Predictions of a model fitted to DFT for real and hypothetical materials (not calculations):

When Sr(111) on MgSiN2(100) (β-NaFeO2 structure) is calculated with ML-r2SCAN+rVV10 with HSE06 band edges, the electron barrier is 2.69 eV.

When Co$_{3}$VSe$_{2}$S$_{2}$ (space group Cmm2) is calculated with ML-DFT-r2SCAN, the hole mass is 3.17 m_e.

We ran ML-DFT-r2SCAN on CaIr on amorphous Al2O3 with 7 O/nm² between them (remark: a learned potential made the glass; this method failed a lab check) and found that its effective work function is 3.62 eV.

When a Sc$_{3}$Si(211) slab (space group P4$_{2}$/n) is calculated with ML-DFT-r2SCAN, the work function is 3.38 eV.

We ran ML-DFT-r2SCAN on the (103) surface of SrPd2Al5 (space group Immm) and found that its adsorption energy of F by r2SCAN is -2.17 eV.

When Mg$_{4}$V$_{2}$O$_{9}$ (space group Ibam) is calculated with ML-r2SCAN+U, the bulk modulus is 102 GPa.

When (Al,Ba)O$_{x}$-inserted amorphous SiO$_{2}$/HfO$_{2}$ (inserted cations: 50% Al, 50% Ba) is calculated with ML-DFT-r2SCAN (remark: a learned potential made the glass; this method failed a lab check; the HfO2 is largely crystalline), the threshold shift is -0.737 V.

When Li on Mg's site in MgP2O6 (space group C2/c) is calculated with ML-DD-RSH-CAM (remark: further charges may be stable), the transition level above valence band (0/-1) is 3.06 eV.

When the Sm$_{0.8}$Ga$_{0.2}$O$_{1.5}$–4H-SiC interface is calculated with ML-r2SCAN with hybrid band edges (remark: a learned potential made the glass; this method failed a lab check; 4f levels left out), the electron barrier is -0.19 eV.

We ran ML-DFT-r2SCAN on Ti$_{3}$In$_{2}$Zn$_{3}$ (space group Pmmm) and found that its shear modulus is 61 GPa.

We ran ML-r2SCAN+rVV10 on C$_{4}$H$_{3}$KN$_{2}$O$_{4}$ (space group C2/c) and found that its hole mass is 11.3 m_e.

We ran ML-DFT-r2SCAN on CaLa$_{6}$Y$_{5}$ (space group C2/m) and found that its estimated band gap is 0.00 eV.

We ran ML-r2SCAN with HSE06's shift on amorphous Zr29Ag13Te58 (remark: a learned potential made the glass; this method failed a lab check) and found that its estimated Tauc gap is 1.26 eV.

When Si$_{2}$HgH$_{17}$N$_{4}$F$_{15}$ (space group Pmm2) is calculated with ML-DFT-r2SCAN, the mean electron effective mass is 0.88 m_e.

We ran ML-DFT-r2SCAN on La3NbO7 (space group C2221) and found that its hole mass is 2.46 m_e.

We ran ML-DFT-r2SCAN on ReV on amorphous Al2O3 (remark: a learned potential made the glass) and found that its unrelaxed work of separation is 2.67 J/m².